Output of a DFT surrogate

We ran ML-r²SCAN on tetragonal HfPt2Zn (I4/mmm, tetragonal) and found that its solar absorptance of an opaque sample is 45 %.
When monoclinic Ti5ThC6 (C2/m, monoclinic) is calculated with ML-r²SCAN, the solar absorptance of an opaque sample is 50 %.
We ran ML-r²SCAN on tetragonal NbCr5Zn2 (I4/mmm, tetragonal) and found that its solar absorptance of an opaque sample is 45 %.
When rhombohedral La3GaCu2Ge2Rh4 (R-3m, rhombohedral) is calculated with ML-r²SCAN, the solar absorptance of an opaque sample is 44 %.
We ran ML-r2SCAN+rVV10 on Sc4PtTe (Pnma) and found that its solar absorptance of an opaque sample is 48 %.
When monoclinic C7Cr3 (C2/m, monoclinic) is calculated with ML-r²SCAN, the solar absorptance of an opaque sample is 53 %.
When tetragonal Y5Mg2InPd9 (P4/mmm, tetragonal) is calculated with ML-r²SCAN, the solar absorptance of an opaque sample is 34 %.
We ran ML-r²SCAN on UAu2Ge2 (I4/mmm) and found that its solar absorptance of an opaque sample is 43 %.
When tetragonal La9YZn2PdRh8 (P4mm, tetragonal) is calculated with ML-r²SCAN, the solar absorptance of an opaque sample is 44 %.
When orthorhombic YRhSn2 (Cmcm, orthorhombic) is calculated with ML-r²SCAN, the solar absorptance of an opaque sample is 47 %.
We ran ML-r²SCAN on Ga2Si4Ge8Rh9Au (Pm) and found that its solar absorptance of an opaque sample is 51 %.
We ran ML-r²SCAN on tetragonal TaLa6Cu (P4/mmm, tetragonal) and found that its solar absorptance of an opaque sample is 32 %.
We ran ML-r²SCAN on orthorhombic Sr2Li7MnGeMo5 (Cmmm, orthorhombic) and found that its solar absorptance of an opaque sample is 45 %.
We ran ML-r²SCAN on orthorhombic Sc2InAl (Imm2, orthorhombic) and found that its solar absorptance of an opaque sample is 46 %.
We ran ML-r²SCAN on Nb4GeCr2As (P-6m2) and found that its solar absorptance of an opaque sample is 41 %.
We ran ML-r²SCAN on PdAl6 (Cmcm) and found that its solar absorptance of an opaque sample is 18 %.